At the ML-DD-RSH-CAM with spin-orbit coupling level, PaSbO4 (C2/c) shows an estimated band gap of 3.87 eV.

At the ML-HSE06 level, the zirconium iron molybdenum oxide Zr2FeMo19O58 (Cm) shows an estimated band gap of 0.81 eV.